ML estimates for known or invented materials

With ML-r²SCAN+rVV10, we obtain for C3H9ClOPdS (P21/c) a m_h* of 8.2 m_e.

With ML-r2SCAN meta-GGA, we obtain for triclinic NiGaZnScK2F12 (#2) a m_h* of 24.7 m_e.

With ML-r²SCAN+rVV10, we obtain for Rb2PaI2Cl4 (I4/mmm) a m_h* of 33 m_e.

Calculations on trigonal Si3TeP2O13 (#149) with ML-r²SCAN+rVV10 yield a m_h* of 6.1 m_e.